Compound & Space group & Case & Functional & Remark & Result \\
\hline
Ca3GeNb7Si3 & P-6m2, No. 187 & - & ML-r²SCAN & - & bulk modulus 99 GPa \\
orthorhombic CaCl2(010) grown on tetragonal SnO2(100) & - & - & ML-r²SCAN+rVV10 with HSE06 band edges & - & valence offset (film less substrate) 0.7 eV \\
In0.8125Ga0.1875As0.875Sb0.125/ZnxMg1−xTe (x = 0.5) heterostructure (substrate: Ga0.125Al0.875P(001)) & - & - & ML-HSE06 + SOC & this method failed a lab check & electron barrier from the first layer into the second 0.7 eV \\
PtIn2 deposited on ZnO(0001) & - & - & ML-r²SCAN & - & interface energy 1.2 J/m² \\
Ag3KSe5Tm2 & Cmcm, No. 63 & neutral point defect V_Se, Se-rich & ML-r²SCAN & - & defect formation energy 2.3 eV \\
TbGa3P4 & P63mc & (20-23) surface & ML-r²SCAN+rVV10 & - & surface energy 0.9 J/m2 \\
Se5TeY4 (11-2) surface & C2/m, No. 12 & - & ML-r²SCAN+rVV10 & - & surface energy 0.6 J/m2 \\
YAlxIn1−xO3 (x = 0.25)/LaGaO3 heterostructure (substrate: KTa0.75Nb0.25O3(001)) & - & - & an ML model of a dielectric-dependent hybrid + SOC & this method failed a lab check & electron barrier from the first layer into the second 0.2 eV \\
a-(CaO)0.9(SrO)0.05(GeO2)0.05 & - & - & ML-r²SCAN+rVV10 & a learned potential made the glass & density 3.1 g/cm³ \\
AlLa2O6Y & R3, No. 146 & - & ML-r²SCAN & - & electronic permittivity by r2SCAN 4.4 \\
hexagonal BeO(11-20) on a SrHgF4(101) [I41/a] substrate & - & - & ML-r²SCAN+rVV10 & this method failed a lab check & work of separation 1.1 J/m² \\
Th2Ga2Ag7Pd2 & P-62m & - & ML-r²SCAN & - & phonon-limited resistivity at 300 K 36 μΩ cm \\